- rhombohedral Co3Al3Sn (R-3m, No. 166): ML-r²SCAN formation energy from the elements -0.25 eV atom⁻¹
- tetragonal Sn(100) contact to rhombohedral BaTiO3(11-20): ML-r²SCAN+rVV10 with HSE06 band edges (remark: this method failed a lab check) E_c − E_F at the interface 0.24 eV
- monoclinic CuAl(11-2) contact to rhombohedral RbHoSe2(10-14): ML-r²SCAN+rVV10 with HSE06 band edges (remark: this method failed a lab check; 4f levels left out) E_c − E_F at the interface 0.80 eV
- Cu16SnSi15O48 (P21), (001) surface: ML-r²SCAN+U surface energy 0.72 J/m2
- junction between β-Sc2O3 and β-AlxIn1−xGaO3 (x = 0.75), (010) orientation, at the in-plane lattice constant of β-In0.25Ga1.75O3: an ML model of a dielectric-dependent hybrid + SOC (remark: this method failed a lab check) band offset VBM(β-Sc2O3) − VBM(β-Al0.75In0.25GaO3) 0.06 eV
- R-3c NdAlO3(0001) on P42/mnm TiO2(110): ML-r²SCAN+rVV10 with HSE06 band edges (remark: 4f levels left out) band offset VBM(NdAlO3) − VBM(TiO2) -0.64 eV
- Y(0001) coating on Pt-terminated PtCoO2(0001) (delafossite structure): ML-r²SCAN+rVV10 (remark: this method failed a lab check) work of separation W_sep 5.63 J/m2
- cubic KSrGaWO6 (F-43m, No. 216), temperature: 300: ML-r²SCAN directionally averaged lattice thermal conductivity κ_l at 300 K for a monoisotopic composition (Peierls–Boltzmann equation, r2SCAN) 5.4 W/m·K